| compound | space group | functional | result |
|---|---|---|---|
| triclinic PtRhO3 (platinum rhodium oxide) | P-1 | ML-r2SCAN+U shifted to the HSE06 gap | linear absorption coefficient (direct transitions, 589 nm) 24.5 per μm |
| orthorhombic C3H10N2SeZn | Pbcm | ML-r2SCAN+rVV10 | estimated direct-gap volume deformation potential aV -2.44 eV |